Estimates for ideal, clean interfaces

{"formula": "Ni(001) on top of GaN(112̄0)", "xc": "surrogate r²SCAN+rVV10", "remark": "this method failed its lab check", "ideal work of separation (W_sep) [J/m2]": 2.7}
{"formula": "cubic ScAl₃(110) grown on cubic YZn(110)", "xc": "surrogate r²SCAN+rVV10", "separation work [J/m2]": 2.4}
{"formula": "monoclinic Nb₆C₅(110) grown on fluorite-type NiSi₂(110)", "xc": "surrogate r²SCAN+rVV10", "separation work [J/m2]": 2.8}
{"formula": "orthorhombic NiSi(001) grown on rhombohedral PdCoO₂(011̄2)", "xc": "surrogate r²SCAN+rVV10", "separation work [J/m2]": 2.5}
{"formula": "Pd(111) on ZnF2(110) (rutile structure)", "xc": "surrogate r²SCAN+rVV10", "remark": "this method failed a lab check: a work of adhesion's change between two substrates", "ideal work of separation (W_sep) [J/m2]": 0.8}
{"formula": "Hf(0001) on SiC(110) (zinc blende structure)", "xc": "surrogate r²SCAN+rVV10", "remark": "this method failed its lab check", "ideal work of separation (W_sep) [J/m2]": 4.1}
{"formula": "tetragonal W₅Si₃(101) grown on hexagonal Nb₄AlC₃(0001)", "xc": "surrogate r²SCAN+rVV10", "separation work [J/m2]": 4.6}
{"formula": "tetragonal Nb₂₁S₈(100) grown on rhombohedral CaGa₂As₂(112̄0)", "xc": "surrogate r²SCAN+rVV10", "remark": "this method failed a lab check: work of separation", "separation work [J/m2]": 2.1}
{"formula": "Cr(110) on C(001) (diamond structure)", "xc": "surrogate r²SCAN+rVV10", "remark": "this method failed its lab check", "ideal work of separation (W_sep) [J/m2]": 3.9}
{"formula": "anti-ThCr2Si2-type Gd₂BiO₂(001) grown on cubic Ti₂C(100)", "xc": "surrogate r²SCAN+rVV10", "separation work [J/m2]": 2.4}
{"formula": "Fm-3m CdF2(111) on P63mc ZnO(0001)A", "xc": "surrogate r²SCAN+rVV10", "separation work [J/m2]": 1.5}
{"formula": "Pm-3m LaSn3(111) on Fm-3m CoSi2(111)", "xc": "surrogate r²SCAN+rVV10", "separation work [J/m2]": 2.1}